Machine-learning estimates, not calculations

Task: estimate the ML-predicted HSE result for a chlorine dopant on an oxygen site complexed with a tellurium dopant on an oxygen site in sapphire (Al2O3) (remark: shallow levels aren't counted).
Answer: transition level above valence band (+1/-1) 7.57 eV